Estimates, from a fitted model

Columns: ML-estimated average atomic volume [Å³]; ML-estimated bulk modulus [gigapascals]
CdClLu3Na2O6 | 14.72, 95
Hf2LiO5S2Y2 | 15.05, 115
Lu2NiO5Sr (Immm, orthorhombic) | 12.67, 146
F5GeH6I3NO | 16.16, 14.3
Cs5B19O31 | 13.16, 32.6
Br3IrSe6 | 27.3, 18.8
KFe4 (I4/mmm) | 17.13, 65
CIrO4 | 10.69, 131
Ba2GdInTe4.9O0.1 | 35.3, 31.5
LiMnO6Sr3 (R-3c, rhombohedral) | 13.08, 106
SmNbTe2O8 | 14.34, 68
CePd2Si (Pnma, orthorhombic) | 18.93, 101
MnNiO6Te | 10.29, 178
Y2Cr0.1Ga0.9SbO7 | 11.95, 190
AgO5TeTl | 13.91, 112
AsH6MnNO5 | 9.68, 36.2
Cr2DyFe4Ge6 | 14.23, 146
H16O10S2Zn | 9.24, 23.1
Ir2La2O7 | 12.71, 179
BiMg3Pt2 | 19.71, 87
MnPd3S6 | 18.92, 50
Te4H3C6ClO3 | 17.94, 12.3
OPt5 | 14.28, 253
Au2ScSn (Fm-3m, cubic) | 18.94, 111
Ba3Co5 (Cmcm, orthorhombic) | 25.6, 29.3
B7La13C2In2O13 (P-1) | 16.58, 107
F2KS2Ta | 21.2, 33.3
O12P3PrRb2Zr (P213, cubic) | 15.68, 62
BrCKO | 23.3, 13.3
Cd3Cu | 18.60, 70
FeTe2NO5 | 14.74, 43.4
In2Cu0.02Ag3.98Pb4S13 | 23.1, 47.5